Properties predicted by machine learning for real and hypothetical materials (not simulated directly):

1. hexagonal La3CuSnS7 in P6_3, No. 173, tin–lanthanum anti-site defect pair, charge: 0: ML-DFT-r2SCAN swap energy ΔE_swap for two nearby atoms 2.0 eV